Estimated by a model fitted to DFT

Formula & Theory & Remark & Work of separation [J/m²] \\
\hline
hexagonal Pt$_2$B(10$\bar{1}$0)/orthorhombic Ge$_2$ON$_2$(100) junction & ML-estimated r2SCAN+rVV10 & this method failed a lab check: work of separation & 2.76 \\
cubic copper(111)/tetragonal InGaSb$_2$(001) [zincblende (100)] junction & ML-estimated r2SCAN+rVV10 & this method failed a lab check: work of separation & 1.55 \\